Estimated by a model fitted to DFT

When P42/mnm MoO2(001) on P4/nmm Ba2OTe(001) is calculated with surrogate r2SCAN+rVV10 (remark: this method failed a lab check: work of separation), the ideal work of separation (W<sub>sep</sub>) is 1.23 J/m2.
We ran surrogate r2SCAN+rVV10 on FeAl<sub>3</sub>Si<sub>2</sub>(001) with an YPt<sub>3</sub>(110) overlayer and found that its ideal work of separation (W<sub>sep</sub>) is 5.02 J/m2.
When MgI<sub>2</sub>(0001) with an YOF(0001) overlayer is calculated with surrogate r2SCAN+rVV10, the ideal work of separation (W<sub>sep</sub>) is 0.21 J/m2.
When Ag<sub>2</sub>SeO<sub>4</sub>(011) with a LiOH(001) overlayer is calculated with surrogate r2SCAN+rVV10, the ideal work of separation (W<sub>sep</sub>) is 0.4 J/m2.